Machine-learning estimates, not calculations

* β-Ga2O3 (space group C2/m), N substituting for O beside La substituting for Ga: ML-HSE06 binding energy (positive if they attract) (Fermi level at mid-gap) -0.35 eV
* diamond-cubic Ge, C on the Ge site paired with Zn replacing a Ge atom: ML-predicted HSE06 binding energy associated with C_Ge(0) + Zn_Ge(-2) → C_Ge–Zn_Ge(-2) 0.4 eV
* wurtzite ZnO, Cd_Zn-Li_i complex: ML-predicted HSE06 binding energy (positive if they attract) (Cd_Zn(0) + Li_i(+1) → Cd_Zn–Li_i(+1)) 0.11 eV
* zinc-blende InP, interstitial K atom and substitutional Mo on the In site on neighbouring sites: estimated HSE06 pair binding energy at total charge +3 -0.51 eV
* SiGe, ordered as zinc blende (the real alloy is random), Mg on the Ge site next to a Co_i interstitial: ML-predicted HSE06 (remark: shallow levels aren't counted) ε(+1/-1) − E_V 0.1 eV
* α-Al2O3, Be_i-N_i complex: surrogate HSE06 (remark: shallow levels aren't counted) position of the +2/+1 level above the VBM 2 eV
* monoclinic HfO2, As substituting for Hf as a nearest neighbour of the Ba_Hf substitutional defect: ML-predicted HSE06 binding energy of the neutral pair 3.21 eV
* zinc-blende GaAs (space group F-43m), F interstitial directly beside Mn at an interstitial site: ML-predicted HSE06 pair binding energy for a Fermi level at the conduction band's bottom 0.33 eV
* 3C-SiC (space group F-43m), complex of Ga in place of one C atom and a Ge atom occupying a C site: ML-predicted HSE06 binding energy for E_F pinned at the valence band's top 0.21 eV
* wurtzite AlN (space group P63mc), Be_Al substitution paired with a sodium atom occupying an aluminum site: ML-estimated HSE06 (remark: shallow levels aren't counted) ε(-2/-3) referenced to the valence band edge 2.73 eV
* Cu2O (space group Pn-3m), Co_i in charge state +1, cuprite: ML-HSE06 migration energy 0.61 eV
* anatase TiO2, Ba on Ti's site next to interstitial Cu: ML-predicted HSE06 complex binding energy with E_F at the conduction band's bottom 0.29 eV
* CoSi2 (space group Fm-3m), Ni on Si moving with a neighbouring V_Si, fluorite-type: ML-predicted r2SCAN energy barrier for diffusion (excluding formation) 1.75 eV
* bixbyite In2O3 (space group Ia-3), V_O-Co_i complex: surrogate HSE06 (remark: shallow levels aren't counted) +2/+1 transition level relative to the CBM (downward) 0.41 eV
* α-quartz GeO2 (space group P3121), F occupying one O site as a nearest neighbour of interstitial C: ML-HSE06 (remark: shallow levels aren't counted) E(+3/+1) − E_VBM 1.83 eV
* Hf0.5Zr0.5O2 in hafnia's polar orthorhombic form, with Hf and Zr in alternate (001) planes, Sc_Hf-Cu_i pair: ML-predicted HSE06 binding energy (positive if they attract) (between neutral defects) 4.7 eV
* zinc-blende CdTe (space group F-43m), nearest-neighbor pair of zirconium substituting for cadmium and a Si_Cd substitution: surrogate HSE06 binding energy for Si_Cd(+2) + Zr_Cd(+2) → Si_Cd–Zr_Cd(+4) -0.94 eV
* CaF2, Re interstitial [+2], fluorite-type: estimated r2SCAN migration barrier 2.49 eV
* bixbyite Y2O3, O monovacancy adjacent to one Sn atom in place of a host Y atom: ML-estimated HSE06 defect-pair binding energy for Sn_Y(-1) + v_O(+1) → Sn_Y–v_O(0) 1.23 eV
* beta-Si3N4, As_N-Si_i complex: estimated HSE06 binding energy (positive if they attract) (between neutral defects) 1.26 eV
* Ni, Ni-site N with an adjacent Ni vacancy, fcc: surrogate r2SCAN rate-limiting migration barrier 1.23 eV
* wurtzite GaN (space group P63mc), complex of Fe substituting for Ga and a Si atom occupying a N site: estimated HSE06 binding energy, neutral complex from neutral partners 0.96 eV
* diamond cubic Si (space group Fd-3m), complex of interstitial Cu and interstitial Mn: ML-HSE06 (remark: shallow levels aren't counted) ε(+2/+1) above the valence band maximum 0.52 eV
* rhombohedral LaAlO3, Sr on Al's site next to interstitial H: ML-HSE06 neutral binding energy 5.07 eV
* monoclinic ZrO2 (space group P21/c), potassium in place of one zirconium atom paired with a sodium atom at an interstitial site: surrogate HSE06 (remark: shallow levels aren't counted) transition level above valence band (+2/0) 0.87 eV
* crystalline InGaZnO4, with Ga and Zn ordered in rows, substitutional Ti on the Ga site paired with the Sc_In substitutional defect at nearest-neighbour distance: ML-estimated HSE06 binding energy (attraction positive) for Sc_In(0) + Ti_Ga(+1) → Sc_In–Ti_Ga(+1) 0.08 eV
* hexagonal La2O3, As occupying one O site next to the Sc_La substitutional defect: estimated HSE06 binding energy, neutral complex from neutral partners 0.75 eV
* antiferrodistortive SrTiO3, nearest-neighbour configuration of one La atom in place of a host Sr atom and one Zr atom in place of a host Ti atom: ML-predicted HSE06 binding energy (positive if they attract) (Fermi level at mid-gap) -0.19 eV